compound  symmetry  case  theory  OH adsorption energy (HSE06+D4) [eV]
Zr$_{4}$RuPd  P4/mmm, no. 123  (102) surface plane  an ML model of the study of adsorption in HSE06+D4 (starting from r2SCAN's structures)  -2.56